Machine-learning estimates, not calculations

Ta (Im-3m), P(Ta) diffusing via V(Ta), bcc by ML-predicted r2SCAN → diffusion barrier 1.07 eV
ZrO2, Cr_int with charge +2, monoclinic by surrogate r2SCAN → energy barrier for diffusion (excluding formation) 2.7 eV
zinc-blende GaSb, -4 state of Sr_Ga–V_Ga pair by ML-predicted r2SCAN → migration energy 2.29 eV
anatase TiO2, interstitial F atoms with charge -1 by ML-r2SCAN → migration barrier 0.54 eV
BeO (P63mc), vacancy-mediated Y_Be (V_Be partner) with charge -1, wurtzite by ML-HSE06 → migration barrier 2.45 eV
rhombohedral YOF, Be(i) [+2] by estimated r2SCAN → migration enthalpy 1.13 eV
litharge-type SnO, As interstitial [+1] by surrogate HSE06 → activation energy for migration 0.94 eV
3C-SiC, 0 state of interstitial Ti by estimated r2SCAN → migration barrier 2.11 eV
CdTe, migration of the vanadium interstitial, charge state 0 by surrogate r2SCAN → migration barrier 0.79 eV
Ag, Te substituting Ag and migrating via a Ag vacancy, fcc by ML-estimated r2SCAN → migration barrier 0.66 eV
ZnSe (F-43m), Zn-site Nb with an adjacent Zn vacancy, q = -2, zinc-blende by ML-predicted HSE06 → kinetic barrier to long-range diffusion 1.62 eV
fluorite CaF2, -1 state of Re_Ca–V_Ca pair by ML-estimated r2SCAN → migration barrier 2.65 eV
Sc2O3 (Ia-3), interstitial Ag atom in the +2 charge state, bixbyite by surrogate HSE06 → kinetic barrier to long-range diffusion 1.5 eV
zinc-blende ZnTe, Zr_int(+2) by estimated r2SCAN → migration barrier 1.5 eV
HfO2, 0 state of Se_O + V_O complex, polar orthorhombic by estimated r2SCAN → migration barrier 2.85 eV
Co (P63/mmc), Ni_Co + V_Co complex, hcp by estimated r2SCAN → long-range migration barrier 0.81 eV
Y2O3 (Ia-3), P on interstitial sites [+1], bixbyite by surrogate r2SCAN → migration barrier 1.42 eV
β-Ga2O3, Ga-site Nb with an adjacent Ga vacancy with charge -1 by ML-estimated r2SCAN → diffusion barrier 2.37 eV
diamond, interstitially diffusing W with charge +2 by ML-r2SCAN → diffusion barrier 3.42 eV
LiTaO3, La interstitial carrying total charge +3, rhombohedral by ML-estimated r2SCAN → energy barrier for diffusion (excluding formation) 2.84 eV
NiSi2, Ru(Si) diffusing via V(Si), fluorite-type by surrogate r2SCAN → activation energy for migration 2.03 eV
Al2O3 (C2/m), Ta(Al) diffusing via V(Al) in charge state -3, θ-phase by estimated HSE06 → rate-limiting migration barrier 2.95 eV
hafnon, HfSiO4, vacancy-assisted Br on O sites (with V_O) in charge state -1 by ML-predicted HSE06 → energy barrier for diffusion (excluding formation) 4.63 eV
SiGe (F-43m), Zr migration by the interstitial mechanism, ordered zinc-blende, charge +2 by estimated r2SCAN → rate-limiting migration barrier 1.92 eV
CoSi2 (Fm-3m), vacancy-mediated lutetium diffusion, fluorite-type, on Co's site, paired with a vacancy of Co by surrogate r2SCAN → rate-limiting migration barrier 2.67 eV
ZrSiO4 (I41/amd), C(i)(-2), zircon-type by ML-HSE06 → long-range migration barrier 1.36 eV
Ge, interstitial Bi atoms, q = 0, diamond-cubic by ML-HSE06 → diffusion barrier 1.31 eV
zinc-blende InP, Ru on interstitial sites in charge state 0 by surrogate r2SCAN → migration enthalpy 0.98 eV
MgO (Fm-3m), interstitial Re atom with charge +2, rock-salt by surrogate HSE06 → energy barrier for diffusion (excluding formation) 1.4 eV
In0.5Ga0.5As, with In and Ga in alternate (001) planes (the real alloy is mostly random), Hf_int(+2) by ML-predicted r2SCAN → migration barrier 1.15 eV
In2O3 (Ia-3), migration of interstitial Te, bixbyite, charge +4 by ML-estimated r2SCAN → rate-limiting migration barrier 1.72 eV
wurtzite AlN, Cl on the N site paired with a N vacancy in charge state +1 by estimated HSE06 → migration barrier 4.96 eV